Task: estimate the ML-r²SCAN with HSE06 band edges result for Y3Au2 on GaN(0001) (remark: this method failed a lab check).
Answer: Schottky barrier Φn 0.86 eV